Surrogate-model predictions

With estimated HSE, we obtain for a defect pair of a Nb substitutional on Ti and interstitial Mn in anatase titanium dioxide (space group I4_1/amd) a complex binding energy ((Nb_Ti–Mn_i)^+1 formed from Nb_Ti^+1 + Mn_i^0, positive means attraction) of 0.03 eV.
With ML-estimated HSE, we obtain for Cd on Hf's site next to Ga on Si's site in HfSiO4 (space group I41/amd) a complex binding energy ((Cd_Hf–Ga_Si)^-3 formed from Cd_Hf^-2 + Ga_Si^-1, positive means attraction) of -0.73 eV.
With ML-HSE, we obtain for a defect pair of a P substitutional on O and an Y substitutional on Ti in tetragonal strontium titanate (remark: shallow levels aren't counted) a (+6/+4) transition level above the valence band of 1.11 eV.
With surrogate HSE, we obtain for a defect pair of a Mg substitutional on Ge and a Si monovacancy in zinc blende Si0.5Ge0.5 (an ordered alloy) a complex binding energy ((Mg_Ge–V_Si)^0 formed from Mg_Ge^0 + V_Si^0, positive means attraction) of 1.91 eV.
Calculations on a defect pair of an Y substitutional on W and a W monovacancy in 2H-tungsten disulfide (space group P6_3/mmc) with ML-estimated HSE yield a complex binding energy ((Y_W–V_W)^-1 formed from Y_W^-1 + V_W^0, positive means attraction) of 1.76 eV.
Calculations on K on Zn's site next to a vacancy of O in InGaZnO4 (space group P2/m) (an ordered alloy) with estimated HSE (remark: shallow levels aren't counted) yield a (+1/−1) transition level above the valence band of 2.92 eV.
With ML-estimated HSE, we obtain for a defect pair of a Cu substitutional on Hf and a N substitutional on O in monoclinic ordered Hf0.5Zr0.5O2 (space group Pc) (an ordered alloy) (remark: shallow levels aren't counted) a (+4/+2) transition level above the valence band of 1.22 eV.
With surrogate HSE, we obtain for a defect pair of a C substitutional on N and a Ca substitutional on Si in orthorhombic Si2N2O (disilicon dinitride oxide) (space group Cmc2_1) a complex binding energy (neutral defects, positive means attraction) of 1 eV.